# ML-estimated ε_0 of monoclinic Bi5MnO9Rb (No. 14): 18.7
# ML-estimated ε_0 of CaO5SiZr: 8.6